Estimated by a model fitted to DFT

2H-WSe2 in P63/mmc, Re on W's site next to Sn on W's site | ML-predicted HSE06 hybrid DFT | binding energy (positive if they attract) (between neutral defects) 1.14 eV
CuAu-type As2GaIn, C-C pair (C_In–C_In), an ordered alloy | ML-estimated HSE06 hybrid DFT | binding energy (positive if they attract) (C_In(+1) + C_In(+1) + 2 e⁻ → C_In–C_In(0)) 0.18 eV
wurtzite AlN in P63mc, B on Al's site next to interstitial Li | ML-HSE06 hybrid DFT | binding energy (positive if they attract) (Fermi level at mid-gap) 0.49 eV
gallium(III) nitride (GaN), vacancy-Sr pair (V_Ga–Sr_Ga) | ML-predicted HSE06 hybrid DFT | binding energy (positive if they attract) (Fermi level at the valence band's top) 2.69 eV
α-quartz silicon dioxide, Si-vacancy pair (Si_i–V_O) | surrogate HSE06 hybrid DFT | binding energy (positive if they attract) (v_O(0) + Si_i(+2) → v_O–Si_i(+2)) 1.44 eV
alpha-quartz germania, Y-Se pair (Y_Ge–Se_O) | ML-estimated HSE06 hybrid DFT | binding energy (positive if they attract) (Se_O(+1) + Y_Ge(+1) → Se_O–Y_Ge(+2)) 2.49 eV
IGZO (InGaZnO4) in P2/m, H-Na pair (H_i–Na_In), an ordered alloy | estimated HSE06 hybrid DFT | binding energy (positive if they attract) (Na_In(-2) + H_i(+1) → Na_In–H_i(-1)) 1.36 eV
silicon (Si), Cl-Be pair (Cl_i–Be_i) | surrogate HSE06 hybrid DFT | binding energy (positive if they attract) (between neutral defects) 1.14 eV